# Values estimated by a neural network

Calculations on a-SiO₂–Y₂O₃ (88.3 mol% SiO₂, 11.7 mol% Y₂O₃) with an ML model of a learned potential yield a mass density of 2.77 g/cm3.

With ML-r2SCAN+rVV10 with HSE06 band edges, we obtain for F-43m InP(110) on Pnma GdScO3(001) (remark: 4f levels left out) a valence band offset ΔEv (positive if lower in GdScO₃) of 1.98 eV.